# Learned estimates of DFT results for materials that may not exist (not first-principles results)

At the ML-r2SCAN+rVV10 level, amorphous Ti63Nb28La9 oxide (remark: a learned potential made the glass) shows a formation energy per atom of -3.22 eV/atom.
According to ML-r2SCAN+rVV10, glassy Hf0.55La0.36Si0.09O0.968N0.568 (remark: a learned potential made the glass) has a formation energy per atom of -2.90 eV/atom.
According to ML-r2SCAN+rVV10, glassy Pb34Ge13Te53 (at.%) (remark: a learned potential made the glass) has a formation energy per atom of -0.14 eV/atom.
According to ML-r2SCAN+rVV10, glassy Hf84Ni6H10 (at.%, density 2.189 g/cm³) (remark: a learned potential made the glass) has a formation energy per atom of 0.04 eV/atom.
According to ML-r2SCAN+rVV10, glassy Ga19Ge11Se70 (at.%) (remark: a learned potential made the glass) has a formation energy per atom of -0.32 eV/atom.
According to ML-r²SCAN, glassy Ta5B14C81 (at.%) (remark: a learned potential made the glass) has a formation energy per atom of 0.24 eV/atom.
At the ML-r2SCAN+rVV10 level, amorphous As10Ag47Sc25Se18 (remark: a learned potential made the glass) shows a formation energy per atom of -0.49 eV/atom.
According to ML-r2SCAN+rVV10, glassy (Ta2O5)0.704(Y2O3)0.093(HfO2)0.148(Al2O3)0.056 (remark: a learned potential made the glass) has a formation energy per atom of -3.17 eV/atom.